# Machine-learning estimates for materials that may not exist

We ran ML-DFT (r2SCAN) on a neutral vacant oxygen site in Ba2InAsO6 in #225 (O-rich limit) and found that its ΔE_f is 3.16 eV.